Estimated by a model fitted to DFT

[ML-r2SCAN+rVV10] Sn-terminated orthorhombic perovskite-type CaSnO3(010) covered by Li(110) (remark: this method failed a lab check: a work of adhesion's change between two substrates): interfacial work of separation = 3.14 J m-2
[ML-r2SCAN+rVV10] orthorhombic Si2CN4(100) covered by cubic Rb2O(110): interfacial work of separation = 1.55 J m-2